VS2F (P4/n), (110) surface by ML-r2SCAN+rVV10 → ionization energy 6.42 eV
R-3m HgIn (11-20)/Pm-3m ThRh3 (100) by ML-r2SCAN+rVV10 (remark: this method failed a lab check) → work of separation 3.47 J/m²
Y4ZrVFeNi3O17 (P1, no. 1) by ML-r2SCAN+U → predicted band gap 0.20 eV
Sc5Ta6Si3N5 (I4/mcm) by ML-r2SCAN → shear modulus 108 GPa
Fr2RbMo3F12 (R-3m, no. 166) by ML-r2SCAN+U → mean electron mass 0.85 m_e
KNbO3–KxAg1−xNbO3 (x = 0.5) heterointerface grown on PbHfO3(001) by an ML model of a dielectric-dependent hybrid+SOC (remark: this method failed a lab check) → electron barrier from the first layer into the second 0.00 eV
InGaW6S17 (Pnnm) by ML-r2SCAN+rVV10 → bulk modulus 37.2 GPa
MgZnS2(114) slab (P-4m2, no. 115) by ML-r2SCAN → surface energy 0.64 J/m2
Al4V4NiIr3 (R-3m, no. 166) by ML-r2SCAN → plasma frequency 2.41 eV
C6H5N2O6Na (P21/c) by ML-HSE06 → predicted band gap 3.14 eV
BaFeSnO4 (Imma, no. 74) by ML-HSE06 → electronic permittivity 3.88
AlInSb2 (R3m, no. 160), substitutional Mg on the Al site by ML-HSE06 (remark: further charges may be stable) → transition level above valence band (0/-1) 0.03 eV